Estimated by a model fitted to DFT

ML-HSE gives a complex of a Hf interstitial and a B dopant on a Hf site (Hf(i)–B(Hf)) in hafnium oxide (Pca21, orthorhombic) (remark: shallow levels aren't counted) a (2-/3-) triple acceptor level above the valence band of 5.43 eV.